# Machine-learning estimates for known or invented materials

With ML-r²SCAN+U+rVV10, we obtain for Tl2FeBr3F [No. 71] a hole mass of 3.5 m_e.
With ML-DFT (r2SCAN), we obtain for RaNiS3BrO3 [No. 5] a hole mass of 3.8 m_e.
Calculations on BaBe(PO4)F [No. 9] with ML-DFT (r2SCAN) yield a hole mass of 8.5 m_e.
Calculations on ordered Cs0.75K0.25Se [No. 71] with ML-r²SCAN+rVV10 yield a hole mass of 2.12 m_e.
With ML-DFT (r2SCAN), we obtain for ZnScCrS4 [Imma] a hole mass of 1.07 m_e.
Calculations on Nd2GeO4Se [Pbcm] with ML-DFT (r2SCAN) yield a hole mass of 0.89 m_e.
With ML-r²SCAN+rVV10, we obtain for LiCuWSO6 [No. 12] a hole mass of 5.8 m_e.
With ML-r²SCAN+rVV10, without spin-orbit coupling, averaged at 300 K, over all directions, we obtain for Y2AlTlO6 [No. 216] a mean hole mass of 2.21 mₑ.
With ML-r²SCAN+U, we obtain for Rb2KMnF6 [I4/m] a hole mass of 8.6 m_e.
With ML-DFT (r2SCAN), we obtain for Th2Pa2O9 [P-3m1] a hole mass of 1.57 m_e.
With ML-DFT (r2SCAN), we obtain for KHF2 (potassium hydrogen difluoride) [No. 146] a hole mass of 15.9 m_e.
With ML-r²SCAN+rVV10, we obtain for Fr2TiMnSe3S [Fddd] a hole mass of 5.1 m_e.
Calculations on CrO3 [P6/mmm] with ML-DFT (r2SCAN) yield a hole mass of 1.91 m_e.
Calculations on GeSiAs2 [P63mc] with ML-r²SCAN+rVV10 yield a hole mass of 0.317 m_e.
Calculations on H34C20N2O9F4 [No. 1] with ML-r²SCAN+rVV10 yield a hole mass of 16.5 m_e.
With ML-r²SCAN+rVV10, we obtain for Li3OsH7 [Cm] a hole mass of 7.2 m_e.